- amorphous Ta94B6 oxynitride with 13% N: ML-r2SCAN+rVV10 (remark: a learned potential made the glass) modulus of elasticity in tension 104 GPa
- N36Ti38Zr26 glass: ML-DFT (r2SCAN) (remark: a learned potential made the glass; the modulus is about 15% above a fully relaxed glass's) modulus of elasticity in tension 179 GPa
- orthorhombic Na2LiZr3GeCl17 (space group Cmc2_1, #36): ML-r2SCAN+rVV10 hole effective mass 8 m_e
- C5H9O4PS (space group Pna21), (110) surface, from the bulk band edges: ML-hybrid DFT (HSE06) ionization potential 6.9 eV
- La4N2Se3 (space group P21/c), (100) surface, from the bulk band edges: ML-hybrid DFT (HSE06) ionization potential 5.4 eV
- K2ThAs2 (space group P-3m1): ML-r2SCAN+rVV10 B0 29 GPa
- monoclinic Ti3O5(10-1) (space group C2/c, #15): ML-r2SCAN+rVV10 surface energy 1.3 J/m2
- triclinic Ba3Ga4Si6S21 (space group P1, #1): ML-DFT (r2SCAN) estimated VBM–CBM gap 3.2 eV
- Pd3Pb on a GaP(110) substrate: ML-DFT (r2SCAN) specific interfacial energy 0.4 J/m2
- orthorhombic ordered Zr1.5Ti1.5Ir4(121) (space group Ibam, #72): ML-DFT (r2SCAN) surface energy 2.3 J/m2
- monoclinic YRu2Ge2(001) (space group C2, #5): ML-DFT (r2SCAN) electron work function 3.3 eV
- orthorhombic ZrFe6P4 (space group Pmma, #51): ML-DFT (PBEsol) shear modulus 136 GPa
- trigonal CaP2O6N2H6 (space group P-3, #147): ML-r2SCAN+rVV10 shear modulus 26 GPa
- MgB2 on a SiGe(110) substrate: ML-DFT (r2SCAN) specific interfacial energy 0.9 J/m2
- Gd2CuO4 (space group I4/mmm): ML-DFT (r2SCAN) orientation-averaged linear expansion coefficient α(300 K) 10 ppm/°C
- Ge15In11S60Se14 glass: ML-r2SCAN+rVV10 (remark: a learned potential made the glass) modulus of elasticity in tension 18 GPa
- MoSi2(110)/SnSe2 monolayer: ML-r2SCAN+rVV10 with HSE06 band edges (remark: this method failed a lab check) φBn 0.1 eV
- AlGaN2(100) [wurtzite (11-20)] on a LaGaO3(100) substrate: ML-r2SCAN+rVV10 with HSE06 band edges VBM of AlGaN2 relative to LaGaO3 1.6 eV
- Ti0.52Al0.33Ta0.15O1.91 glass: ML-r2SCAN+rVV10 (remark: a learned potential made the glass) density ρ 4.5 g/cm^3
- rhombohedral AgCr6Te8(01-12) (space group R-3, #148): an ML model of the study of adsorption in HSE06+D4 (starting from r2SCAN's structures) ΔE_ads of S (HSE06-D4) -0.5 eV
- triclinic Ba2Y4ZnSeO11 (space group P-1, #2): ML-hybrid DFT (HSE06) high-frequency dielectric constant ε∞ 3.8
- monoclinic CsH2AsO4 (space group P2_1, #4): ML-DFT (r2SCAN) static dielectric constant κ 6.0
- cubic Dy2Mn3CF8 (space group Fm-3m, #225), V_F migration, ion charge: -1, path: the easiest: ML-r2SCAN on a learned potential's paths migration barrier 0.4 eV
- Mg5Zn2In (space group I4/mcm), (332) surface: ML-DFT (r2SCAN) electron work function 3.8 eV